Formula, Symmetry, Case, Theory, Remark, Result
YIn0.75Al0.25O3/PbHfO3 interface on LaGa0.75Sc0.25O3(001), -, -, an ML model of a dielectric-dependent hybrid+SOC, this method failed a lab check, ΔEv (first layer relative to the second layer) -0.70 eV
NaAgHfS3, Pnma, Ag_Hf, ML-r2SCAN with HSE06 band edges, further charges may be stable, (+/0) CTL above the VBM 0.20 eV
Ga12Ge69S19 glass, -, -, ML-DFT-r2SCAN, a learned potential made the glass, static k value 20.7
Al4C3P, P63/mmc, -, ML-DFT-r2SCAN, -, bare plasma frequency ωpl 3.67 eV
Hf2Nb2Bi3As, P63/mmc, -, ML-DFT-r2SCAN, -, resistivity ρ at 300 K 69 μΩ·cm
(30-31) AgScP2S6 surface, P-31c, from the bulk band edges, ML-r2SCAN+rVV10, -, IP 6.20 eV
Cu3Ga3Si5Sb8S4, I-4, -, "an ML model of a calculation of effective masses (r2SCAN on HSE06's structure, without spin-orbit coupling)", -, average effective mass of holes 0.38 mₑ
N13H6CrO5, P-1, -, ML-r2SCAN+rVV10, -, effective mass of holes 17.9 mₑ